ML-r2SCAN with hybrid band edges gives amorphous Sn0.9Si0.1O2 on monolayer MoSe2 (remark: a learned potential made the glass; this method failed a lab check) a conduction band offset (Sn₀.₉Si₀.₁O₂ relative to MoSe₂) of -1.64 eV.